Machine-learning estimates, not calculations

Q: What does ML-estimated r2SCAN+rVV10 give for hexagonal ZnS(10-10) with a tetragonal TiAl3(101) overlayer (remark: this method failed a lab check: work of separation)?
A: The interfacial work of separation is 1.58 J/m2.

Q: What does ML-estimated r2SCAN+rVV10 give for hexagonal Ta3AlC2(0001) with a face-centered cubic Ac(110) overlayer?
A: The interfacial work of separation is 2.54 J/m2.